Machine-learning estimates, not calculations

- ZnO (P63mc), Sn migration by the vacancy mechanism, wurtzite, on Zn's site, paired with a vacancy of Zn, charge -2: surrogate HSE06 hybrid DFT migration barrier 1.33 eV
- monoclinic ZrO2 (P21/c), C on Zr's site next to interstitial Be: surrogate HSE06 hybrid DFT (remark: shallow levels aren't counted) (+2/0) charge transition level above the VBM 3.4 eV